Compound & Symmetry & Functional & Remark & Result \\
\hline
Mg3ZnS4 & P-43m & ML-r²SCAN & - & static ε$_r$ 6.8 \\
NaSbO$_3$ & R$\bar{3}$ & ML-rev-vdW-DF2 & - & E$_f$ -1.72 eV atom⁻¹ \\
H$_{10}$C$_6$N$_7$Cl$_7$O$_{14}$ & C2/c & ML-r2SCAN+rVV10 & - & effective mass of a hole (m*$_h$) 13.8 m₀ \\
Ga$_2$O$_3$(01$\bar{1}$2) [R$\bar{3}$c]/TiO$_2$(101) [I4$_1$/amd] & - & ML-r2SCAN+rVV10 & this method failed a lab check & W$_{sep}$ 1.28 J m⁻² \\
Mn5Cr4O12 & P-1 & ML-r2SCAN+U & - & effective mass of a hole (m*$_h$) 5.3 m₀ \\
Cu$_6$ZnSn (0 1 0) surface & Cmcm & an ML model of the study of adsorption in HSE06+D4 (starting from r2SCAN's structures) & - & ΔE$_{ads}$(OH) at the HSE06-D4 level 0.16 eV \\
Sr$_8$Co$_{16}$BiSb$_3$As$_{12}$ & P$\bar{3}$m1 & ML-HSE06 & - & predicted electronic band gap 0.00 eV \\
F2LaIr8Ge6Si2Pt & P4/mmm & ML-r²SCAN & - & shear modulus 78 GPa \\
amorphous Te31As27S21Se21 & - & ML-r2SCAN+rVV10 & a learned potential made the glass & mass density ρ$_m$ 4.53 g/cm3 \\
PtCoO$_2$(11$\bar{2}$0) with a Co(0001) overlayer & - & ML-r2SCAN+rVV10 & this method failed a lab check & W$_{sep}$ 2.92 J m⁻² \\
non-crystalline cobalt-hafnium-boron (89 at.% Co, 5 at.% Hf and 6 at.% B) & - & ML-r²SCAN & a learned potential made the glass; the modulus is about 15% above a fully relaxed glass's & E 156 GPa \\
Ba17Ti4FeSi3S33 & I4/mmm & ML-HSE06 & - & high-frequency dielectric constant ε$_∞$ 5.83 \\